Machine-learning estimates, not calculations

According to ML-predicted r2SCAN+rVV10, Nb5Se4(100) [I4/m]/tantalum monoboride (010) [Cmcm] has an interfacial work of separation of 2.22 J m⁻².
At the ML-predicted r2SCAN+rVV10 level, Pm-3n W(100) on P6/mmm ZrB2(11-20) shows an interfacial work of separation of 5.12 J m⁻².
According to ML-predicted r2SCAN+rVV10, a niobium(110) coating on osmium dioxide (101) (rutile structure) (remark: this method has passed no lab check, and failed one on pairs that react) has an interfacial work of separation of 4.6 J m⁻².
At the ML-predicted r2SCAN+rVV10 level, lithium phosphide (0001) [P63/mmc]/MgO2H2(0001) [P-3m1] shows an interfacial work of separation of 0.6 J m⁻².